Machine-learning estimates, not calculations

The (Co<sub>i</sub> + W<sub>Hf</sub>) complex in monoclinic HfO<sub>2</sub> was studied in ML-HSE06, where its binding energy (positive if bound) for W<sub>Hf</sub><sup>0</sup> + Co<sub>i</sub><sup>0</sup> → (W<sub>Hf</sub>–Co<sub>i</sub>)<sup>0</sup> equals 0.44 eV.

Nb on Mo's site next to Sn on Mo's site in 2H-MoS2 [P63/mmc] was studied in estimated HSE06, where its binding energy (positive if bound) for Nb<sub>Mo</sub><sup>-</sup> + Sn<sub>Mo</sub><sup>0</sup> → (Nb<sub>Mo</sub>–Sn<sub>Mo</sub>)<sup>-</sup> equals -0.07 eV.

Within surrogate HSE06, Se on N's site next to Zn on Al's site in wurtzite AlN [P63mc] is found to have a binding energy (positive if bound) for Se<sub>N</sub><sup>+</sup> + Zn<sub>Al</sub><sup>-</sup> → (Se<sub>N</sub>–Zn<sub>Al</sub>)<sup>0</sup> of 1.06 eV.

Within ML-predicted HSE06, the (S<sub>N</sub> + K<sub>B</sub>) complex in h-BN [P6<sub>3</sub>/mmc] is found to have a binding energy (positive if bound) for K<sub>B</sub><sup>0</sup> + S<sub>N</sub><sup>+</sup> → (K<sub>B</sub>–S<sub>N</sub>)<sup>+</sup> of 2.14 eV.

The (Se<sub>Ge</sub> + P<sub>Ge</sub>) complex in diamond-cubic Ge [Fd-3m] was studied in ML-HSE06, where its binding energy (positive if bound) for P<sub>Ge</sub><sup>+</sup> + Se<sub>Ge</sub><sup>2+</sup> + e⁻ → (P<sub>Ge</sub>–Se<sub>Ge</sub>)<sup>2+</sup> equals -0.08 eV.

The (Se<sub>C</sub> + Al<sub>Si</sub>) complex in 3C-SiC [F-43m] was studied in estimated HSE06, where its binding energy (positive if bound) for E<sub>F</sub> at the VBM equals 1.08 eV.

Within surrogate HSE06, the (K<sub>i</sub> + C<sub>i</sub>) complex in cubic Sc<sub>2</sub>O<sub>3</sub> is found to have a binding energy (positive if bound) for neutral defects of 2.31 eV.

Within surrogate HSE06, the (Na<sub>Zr</sub> + Li<sub>Zr</sub>) complex in baddeleyite (ZrO<sub>2</sub>) is found to have a binding energy (positive if bound) for Li<sub>Zr</sub><sup>-</sup> + Na<sub>Zr</sub><sup>3-</sup> → (Li<sub>Zr</sub>–Na<sub>Zr</sub>)<sup>4-</sup> of 0.5 eV.

Mn on Ga's site next to Mn on Ga's site in wurtzite GaN [P63mc] was studied in estimated HSE06, where its binding energy (positive if bound) for Mn<sub>Ga</sub><sup>-</sup> + Mn<sub>Ga</sub><sup>-</sup> → (Mn<sub>Ga</sub>–Mn<sub>Ga</sub>)<sup>2-</sup> equals -0.23 eV.

The (Ni<sub>i</sub> + C<sub>i</sub>) complex in Si-I was studied in surrogate HSE06, where its binding energy (positive if bound) for C<sub>i</sub><sup>-</sup> + Ni<sub>i</sub><sup>0</sup> → (C<sub>i</sub>–Ni<sub>i</sub>)<sup>-</sup> equals 0.92 eV.

The (C<sub>i</sub> + P<sub>Si</sub>) complex in alpha-quartz SiO<sub>2</sub> [P3<sub>2</sub>21] was studied in ML-estimated HSE06, where its binding energy (positive if bound) for P<sub>Si</sub><sup>+</sup> + C<sub>i</sub><sup>2-</sup> → (P<sub>Si</sub>–C<sub>i</sub>)<sup>-</sup> equals 3.65 eV.

Within surrogate HSE06, the (F<sub>i</sub> + Na<sub>Sn</sub>) complex in rutile SnO<sub>2</sub> [P4<sub>2</sub>/mnm] is found to have a binding energy (positive if bound) for E<sub>F</sub> at the CBM of -0.63 eV.

The (Mn<sub>i</sub> + Mg<sub>La</sub>) complex in hexagonal La<sub>2</sub>O<sub>3</sub> was studied in ML-estimated HSE06, where its binding energy (positive if bound) for neutral defects equals 3.53 eV.

Within ML-HSE06, Cl on O's site next to Sb on Ti's site in anatase TiO2 [I41/amd] is found to have a binding energy (positive if bound) for Cl<sub>O</sub><sup>3+</sup> + Sb<sub>Ti</sub><sup>+</sup> → (Cl<sub>O</sub>–Sb<sub>Ti</sub>)<sup>4+</sup> of -0.45 eV.

F on O's site next to interstitial Li in MgO [Fm-3m] was studied in ML-HSE06, where its binding energy (positive if bound) for F<sub>O</sub><sup>+</sup> + Li<sub>i</sub><sup>+</sup> + 2 e⁻ → (F<sub>O</sub>–Li<sub>i</sub>)<sup>0</sup> equals 0.33 eV.

The (O<sub>C</sub> + N<sub>C</sub>) complex in cubic diamond (C) was studied in ML-HSE06, where its binding energy (positive if bound) for N<sub>C</sub><sup>0</sup> + O<sub>C</sub><sup>-</sup> → (N<sub>C</sub>–O<sub>C</sub>)<sup>-</sup> equals 4.43 eV.

The (Zr<sub>Hf</sub> + Ag<sub>Si</sub>) complex in zircon-type HfSiO<sub>4</sub> was studied in surrogate HSE06, where its binding energy (positive if bound) for Ag<sub>Si</sub><sup>3-</sup> + Zr<sub>Hf</sub><sup>0</sup> → (Ag<sub>Si</sub>–Zr<sub>Hf</sub>)<sup>3-</sup> equals 0.23 eV.

The (Re<sub>Cd</sub> + K<sub>Cd</sub>) complex in zinc blende CdTe [F-43m] was studied in ML-predicted HSE06, where its binding energy (positive if bound) for E<sub>F</sub> at the CBM equals 0.11 eV.

The (O<sub>i</sub> + Cu<sub>Hf</sub>) complex in monoclinic HfZrO<sub>4</sub> [Pc] (compositionally ordered alloy) was studied in surrogate HSE06, where its binding energy (positive if bound) for Cu<sub>Hf</sub><sup>2-</sup> + O<sub>i</sub><sup>2-</sup> → (Cu<sub>Hf</sub>–O<sub>i</sub>)<sup>4-</sup> equals 0.16 eV.

The (Ni<sub>i</sub> + Sn<sub>In</sub>) complex in CuAu-type InGaAs<sub>2</sub> (compositionally ordered alloy) was studied in estimated HSE06, where its binding energy (positive if bound) for E<sub>F</sub> at the VBM equals -0.17 eV.

Within ML-estimated HSE06, Ag on Ge's site next to B on Ge's site in zinc-blende SiGe [F-43m] (an ordered alloy) is found to have a binding energy (positive if bound) for Ag<sub>Ge</sub><sup>-</sup> + B<sub>Ge</sub><sup>-</sup> → (Ag<sub>Ge</sub>–B<sub>Ge</sub>)<sup>2-</sup> of -0.02 eV.

Within ML-estimated HSE06, Ba on Al's site next to Li on Al's site in alpha-Al2O3 [R-3c] is found to have a binding energy (positive if bound) for E<sub>F</sub> at midgap of -0.51 eV.

The (Mn<sub>B</sub> + Ca<sub>B</sub>) complex in cubic BAs [F-43m] was studied in ML-predicted HSE06, where its binding energy (positive if bound) for Ca<sub>B</sub><sup>-</sup> + Mn<sub>B</sub><sup>0</sup> → (Ca<sub>B</sub>–Mn<sub>B</sub>)<sup>-</sup> equals 0.08 eV.

The (Ta<sub>Y</sub> + Fe<sub>Y</sub>) complex in C-type Y<sub>2</sub>O<sub>3</sub> was studied in ML-predicted HSE06, where its binding energy (positive if bound) for Fe<sub>Y</sub><sup>-</sup> + Ta<sub>Y</sub><sup>0</sup> → (Fe<sub>Y</sub>–Ta<sub>Y</sub>)<sup>-</sup> equals 0.62 eV.

Within ML-HSE06, the (Cu<sub>i</sub> + Al<sub>Ga</sub>) complex in beta-Ga<sub>2</sub>O<sub>3</sub> [C2/m] is found to have a binding energy (positive if bound) for Fermi level at the host's own trapped hole's level of 0.02 eV.

Within ML-HSE06, As on Ga's site next to Be on In's site in InGaZnO4 [P2/m] (an ordered alloy) is found to have a binding energy (positive if bound) for As<sub>Ga</sub><sup>2+</sup> + Be<sub>In</sub><sup>-</sup> → (As<sub>Ga</sub>–Be<sub>In</sub>)<sup>+</sup> of 0.77 eV.

The (Mg<sub>Si</sub> + C<sub>N</sub>) complex in sinoite (Si<sub>2</sub>N<sub>2</sub>O) was studied in ML-HSE06, where its binding energy (positive if bound) for C<sub>N</sub><sup>0</sup> + Mg<sub>Si</sub><sup>2-</sup> → (C<sub>N</sub>–Mg<sub>Si</sub>)<sup>2-</sup> equals -0.32 eV.

Within ML-predicted HSE06, the (Y<sub>Ge</sub> + Mn<sub>Ge</sub>) complex in alpha-quartz GeO<sub>2</sub> is found to have a binding energy (positive if bound) for Mn<sub>Ge</sub><sup>+</sup> + Y<sub>Ge</sub><sup>+</sup> → (Mn<sub>Ge</sub>–Y<sub>Ge</sub>)<sup>2+</sup> of 0.31 eV.

The (Na<sub>Zn</sub> + C<sub>O</sub>) complex in B4 ZnO was studied in surrogate HSE06, where its binding energy (positive if bound) for C<sub>O</sub><sup>2+</sup> + Na<sub>Zn</sub><sup>-</sup> → (C<sub>O</sub>–Na<sub>Zn</sub>)<sup>+</sup> equals 1.57 eV.

Within ML-predicted HSE06, the (W<sub>Al</sub> + Be<sub>Al</sub>) complex in zinc blende AlAs is found to have a binding energy (positive if bound) for Be<sub>Al</sub><sup>-</sup> + W<sub>Al</sub><sup>3+</sup> → (Be<sub>Al</sub>–W<sub>Al</sub>)<sup>2+</sup> of 0.9 eV.

The (Y<sub>In</sub> + Sr<sub>In</sub>) complex in zinc blende InP was studied in ML-estimated HSE06, where its binding energy (positive if bound) for neutral defects equals -0.03 eV.

Within surrogate HSE06, the (Ge<sub>La</sub> + Ca<sub>La</sub>) complex in rhombohedral perovskite LaAlO<sub>3</sub> is found to have a binding energy (positive if bound) for Ca<sub>La</sub><sup>+</sup> + Ge<sub>La</sub><sup>+</sup> → (Ca<sub>La</sub>–Ge<sub>La</sub>)<sup>2+</sup> of 0.39 eV.